Estimates, from a fitted model

Table. ML-estimated enthalpy of formation from the elements [eV/atom].
thorium titanium fluoride ThTi2F12 is -3.75
bismuth uranium oxide Bi2U2O9 is -2.57
PaOF3 is -3.95
UWO6 is -2.66
PuP4S12 (P42/n) is -0.58
CKNpO4 is -2.57
Pu-Al compound PuAl3 is -0.39
rubidium strontium plutonium chloride Rb2SrPuCl6 is -2.46
Ca2MnO6U is -3.16
Pu2S3 is -2.14
Th-Pb compound Th2Pb is -0.40
AcB2Cl9 is -1.74
U-Al-Pd compound UAlPd is -0.55
NpSiO is -2.06
UO4 is -2.61
thorium silicide Th5Si3 is -0.72
U-Yb compound U3Yb5 (No. 63) is 0.02
neodymium thorium selenide Nd2Th3Se9 is -2.01
ThInPd is -0.80